These calculated values have been blurred a little, so none is exact

Crystal  Symmetry  System  Functional  Result
BAs  F-43m  Mn migration by the interstitial mechanism, zinc-blende, charge +1, unpaired electrons: 4  approximate r2SCAN  energy barrier for three-dimensional migration 1.84 eV
wurtzite aluminum nitride  P63mc  interstitial carbon (C_{i}) diffusion, +2 charge state  approximate r2SCAN  ΔE_m for migration in the (0 0 1) plane 2.3 eV